Surrogate-model predictions

At the ML-predicted DFT-HSE06 level, the (O(i)–Fe(i)) defect complex in alpha-quartz silicon dioxide (P3221) (remark: shallow levels aren't counted) shows a (0/+1) CTL above the VBM of 2.81 eV.
According to ML-estimated DFT-HSE06, the (N(i)–Al(Si)) defect complex in 4H-carborundum (P63mc) (remark: shallow levels aren't counted) has a (-1/0) CTL above the VBM of 1.71 eV.
According to ML-DFT-HSE06, C on O's site next to a vacancy of Ga in β-Ga2O3 (C2/m) (remark: shallow levels aren't counted) has a (+4/+5) CTL above the VBM of 1.5 eV.
According to ML-predicted DFT-HSE06, Zr on La's site next to a vacancy of O in rhombohedral LaAlO3 (R-3c) (remark: shallow levels aren't counted) has a (0/+1) CTL above the VBM of 4.73 eV.
According to surrogate DFT-HSE06, a vanadium interstitial next to substitutional hafnium on the lanthanum site in hexagonal lanthanum(III) oxide (remark: shallow levels aren't counted) has a (-2/-1) CTL above the VBM of 4.93 eV.
According to surrogate DFT-HSE06, the (Ca(In)–Al(In)) defect complex in bixbyite indium sesquioxide (remark: shallow levels aren't counted) has a (+1/+2) CTL above the VBM of 0.13 eV.
According to surrogate DFT-HSE06, interstitial F next to interstitial Li in monoclinic HfO2 (P21/c) (remark: shallow levels aren't counted) has a (0/+1) CTL above the VBM of 1.04 eV.
At the estimated DFT-HSE06 level, the (Zr(Si)–P(N)) defect complex in β-trisilicon tetranitride (P63/m) (remark: shallow levels aren't counted) shows a (+2/+3) CTL above the VBM of 0.71 eV.